RbNiF6 (P-1); ML-r2SCAN+U; saturation magnetic polarisation Js: 0.076 T
Os2Bi3Ca6RbO20 (R3, #146), at 300 kelvin; ML-DFT (r2SCAN); lattice component of thermal diffusivity: 0.73 mm²/s
ZnLiKBr4 (P2_1/m, #11); ML-r2SCAN+rVV10 shifted to the HSE06 gap; refractive index n (λ → ∞): 1.75
Zn2CdHg2Se5(100) surface (I-4m2, #119); ML-r2SCAN+rVV10; predicted surface electronic gap: 0.35 eV